Surrogate-model predictions

Ti3O(10-10) on top of hexagonal Co(10-11) | ML-estimated r2SCAN+rVV10 | work of separation W_sep 4.3 J m-2
MoGe2(001) on top of Pb(100) | ML-estimated r2SCAN+rVV10 | work of separation W_sep 1.9 J m-2
Pm-3m FeCo(110) on P63mc InN(11-20) | ML-estimated r2SCAN+rVV10 (remark: this method failed a lab check: work of separation) | work of separation W_sep 3.19 J m-2
Sr2NI(10-14) on top of Te(10-10) | ML-estimated r2SCAN+rVV10 | work of separation W_sep 0.59 J m-2